None of the values below was calculated or measured; each is a machine-learned estimate of what the named method would yield. Some random noise has been added.

Note on Cd(0001) on SiC(110) (zinc blende structure) with 10.0 Al atoms per square nanometre trapped beneath the film (remark: this method failed its lab check): work of adhesion (energy per area to part the interface into relaxed surfaces, leaving the impurity where the energy is lower) with estimated r2SCAN+rVV10 is about 1.56 J/m2.
With exchange and correlation described by estimated HSE06, the pair binding energy (neutral charge states, negative if unbound) for Sn substituting for Si adjacent to the V_Si defect in 4H-SiC is 0.2 eV.
The estimated r2SCAN prediction for the interfacial work of separation (both surfaces relaxed, impurity retained by the one that binds it more strongly) of Ni(001) bonded to SiC(110) (zinc blende structure) with F at 12.1 atoms per nm² in between (remark: not checked against measurements) is 0.2 J/m².
At the estimated HSE06 level, the pair binding energy for an adsorbed O atom and one F atom adsorbed on the sheet in adjacent positions in the monolayer WS2 lattice (remark: all defects neutral) is about 1.39 eV.
